Compound, Space group, Method, Result
double perovskite Ca₂LuNbO₆, -, ML-DFT (r2SCAN), compression modulus 159 GPa
ZnSnTa₂O₈, "P2, monoclinic", ML-hybrid DFT (HSE06), static k value 21.2